Properties predicted by machine learning for materials that may not exist.

With ML-r2SCAN with HSE06's shift, we obtain for a-W24.5Sr5.7O50.9N18.8 (remark: a learned potential made the glass; this method failed a lab check) a predicted Eg (Tauc) of 3.42 eV.